ML estimates for possibly hypothetical materials (not calculations).

Crystal	Symmetry	Case	Functional	Result
Tl2Mg11Cd4Te16	#8	-	ML-r²SCAN	high-frequency dielectric constant ε_∞ (r2SCAN) 6.03
LiClO4 (lithium perchlorate)	#63	300 K	ML-r²SCAN	lattice thermal conductivity without isotope scattering 2.75 W/m·K